## BiAcSbClO4 (space group P1)
ML-r²SCAN results
hole effective mass mh*: 2.60 m₀

## Ni5Al6Ga (space group Cmmm)
ML-r²SCAN results
ΔHf: -0.53 eV atom⁻¹